To the reader: each result here is what a machine-learned model estimates the named functional would give, not a calculation or measurement. Some random noise has been added.

For reference, the estimated r²SCAN+rVV10 relaxed work of separation (impurity left on the energetically preferred surface) for a layer of Pt(111) on a substrate of HfO$_2$(001) (baddeleyite structure) with 1.2e15 atoms/cm² of B sandwiched between them (remark: this method failed a lab check: a work of adhesion's change between two substrates) is about 1.85 J/m^2.
If estimated r²SCAN+rVV10 is used for the Au(001)-on-Ru-terminated RuSi(111) (caesium chloride structure) interface carrying 9.4 atoms/nm² of Cl (remark: this method has passed no lab check, and failed one on pairs that react), the resulting work of separation is about 0.7 J/m^2.
Here the work of separation (relaxed separated slabs minus the joined interface, per unit area, with the impurity on its preferred side) for RuAl(110) deposited over Al at a dose of 3.1e14 cm^-2 on Al$_2$O$_3$(100) (β-gallia structure) (remark: this method failed a lab check: a work of adhesion's change between two substrates) is given by estimated r²SCAN+rVV10 as 0.9 J/m^2.
For reference, the estimated r²SCAN+rVV10 work of separation (relaxed separated slabs minus the joined interface, per unit area, with the impurity on its preferred side) for TaSi$_2$(11$\bar{2}$1) (C40 structure) covered first with S at 1.00 monolayer coverage and then with Pb(001) (remark: this method has passed no lab check, and failed one on pairs that react) is 1.0 J/m^2.
Evaluating the relaxed work of adhesion for BaO(001) (rock salt structure) coated with Au(111), with O at an areal density of 4.7 nm^-2 at the boundary (remark: not checked against measurements) with estimated DFT-r2SCAN gives 0.3 J/m^2.
With the estimated r²SCAN+rVV10 functional, the separation energy per unit area (after relaxation, impurity kept on the side that minimizes the energy) for the Cr(110)/N-terminated TaN(11$\bar{2}$1) (ε-TaN structure) boundary decorated with Si at a coverage of 1/3 ML (remark: this method has passed no lab check, and failed one on pairs that react) works out to 2.56 J/m^2.
Result for the Pt(001)/ZnO(10$\bar{1}$0) (wurtzite structure) stack with F at 4.8 atoms per nm² between the layers (remark: not checked against measurements), estimated DFT-r2SCAN level, relaxed work of adhesion: 0.4 J/m^2.
For an overlayer of Cu(111) on SrO-terminated SrTiO$_3$(001) (cubic perovskite structure) with a sheet density of 9.2e14 Mg atoms per cm² at the buried interface (remark: not checked against measurements), the estimated DFT-r2SCAN relaxed work of adhesion is 1.2 J/m^2.
Next is Sn(100) deposited over 4.4 atoms/nm² of H on Mo-terminated Mo$_2$B(001) (CuAl2 structure) (remark: not checked against measurements), where estimated DFT-r2SCAN puts the separation energy per unit area (after relaxation, impurity kept on the side that minimizes the energy) at 2.0 J/m^2.
For the Sb(0001)/NiGe(011) (MnP structure) stack with Mg at a dose of 1.2e15 cm^-2 between the layers (remark: this method has passed no lab check, and failed one on pairs that react), estimated r²SCAN+rVV10 gives the work of separation as about 1.4 J/m^2.
